Values estimated by a neural network for materials that may not exist (not calculations).

We ran ML-r²SCAN+D3 on amorphous Te53Se47 (remark: a learned potential made the glass) and found that its predicted band gap (tail states excluded) is 1.00 eV.
When a-Sb22Te78 is calculated with ML-r²SCAN+D3 (remark: a learned potential made the glass), the predicted band gap (tail states excluded) is 0.85 eV.
When amorphous 67.8Al2O3–26.1SiO2–6.1La2O3 (mol%) is calculated with ML-hybrid DFT (HSE06) (remark: a learned potential made the glass), the predicted band gap Eg including band-tail states is 5.41 eV.
We ran ML-r²SCAN+D3 on amorphous Ge18Si18As10Se54 (remark: a learned potential made the glass) and found that its predicted band gap (tail states excluded) is 1.81 eV.
When amorphous 73.7SiO2–21.1MgO–2.6La2O3–2.6Al2O3 (mol%) is calculated with ML-hybrid DFT (HSE06) (remark: a learned potential made the glass), the predicted band gap Eg including band-tail states is 5.62 eV.
When a-Ge26Si14Sb10Se50 is calculated with ML-r²SCAN+D3 (remark: a learned potential made the glass), the predicted band gap (tail states excluded) is 1.51 eV.
We ran ML-r²SCAN+D3 on a-Ge35Se50Te15 (remark: a learned potential made the glass) and found that its predicted band gap (tail states excluded) is 1.35 eV.
We ran ML-hybrid DFT (HSE06) on amorphous S18As32Si12Te26Se12 (remark: a learned potential made the glass) and found that its predicted band gap (tail states excluded) is 1.92 eV.